{"formula": "hexagonal Hf(10-10)/orthorhombic SrSnO3(010) interface", "xc": "ML-r2SCAN+rVV10 with HSE06 band edges", "remark": "this method failed a lab check", "φ_Bp [eV]": 3.7}
{"formula": "hexagonal Dy(10-10)/cubic MgS(100) interface", "xc": "ML-r2SCAN+rVV10 with HSE06 band edges", "remark": "this method failed a lab check; 4f levels left out", "φ_Bp [eV]": 3.4}
{"formula": "B2 HoMg(110)/zinc-blende AlSb(110) interface", "xc": "ML-r2SCAN+rVV10 with HSE06 band edges", "remark": "this method failed a lab check; 4f levels left out", "φ_Bp [eV]": 0.8}
{"formula": "orthorhombic W2C(101)/defect chalcopyrite ZnIn2Te4(001) interface, lattice match 2", "xc": "ML-r2SCAN+rVV10 with HSE06 band edges", "remark": "this method failed a lab check", "φ_Bp [eV]": 0.7}
{"formula": "orthorhombic PtGe2(110)/hexagonal BaAgSb(10-10) interface", "xc": "ML-r2SCAN+rVV10 with HSE06 band edges", "remark": "this method failed a lab check", "φ_Bp [eV]": -0.3}
{"formula": "hexagonal Ta2AlC(0001)/cubic CdSe(110) interface", "xc": "ML-r2SCAN+rVV10 with HSE06 band edges", "remark": "this method failed a lab check", "φ_Bp [eV]": 1.8}
{"formula": "tetragonal CuAl2(211)/tetragonal Y2Ge2O7(001) interface", "xc": "ML-r2SCAN+rVV10 with HSE06 band edges", "remark": "this method failed a lab check", "φ_Bp [eV]": 5.0}
{"formula": "tetragonal FePd(001)/rhombohedral Ga2O3(0001) interface", "xc": "ML-r2SCAN+rVV10 with HSE06 band edges", "remark": "this method failed a lab check", "φ_Bp [eV]": 3.7}
{"formula": "L21 Co2MnAl(100)/hexagonal InGaO3(10-12) interface", "xc": "ML-r2SCAN+rVV10 with HSE06 band edges", "remark": "this method failed a lab check", "φ_Bp [eV]": 3.2}
{"formula": "hexagonal YGa2(10-11)/trigonal Te(10-10) interface", "xc": "ML-r2SCAN+rVV10 with HSE06 band edges", "remark": "this method failed a lab check", "φ_Bp [eV]": 0.1}
{"formula": "orthorhombic ScGe2(010)/monoclinic LaVO4(011) interface", "xc": "ML-r2SCAN+rVV10 with HSE06 band edges", "remark": "this method failed a lab check", "φ_Bp [eV]": 4.5}
{"formula": "C15 YPt2(110)/tetragonal BaSe3(100) interface", "xc": "ML-r2SCAN+rVV10 with HSE06 band edges", "remark": "this method failed a lab check", "φ_Bp [eV]": 1.0}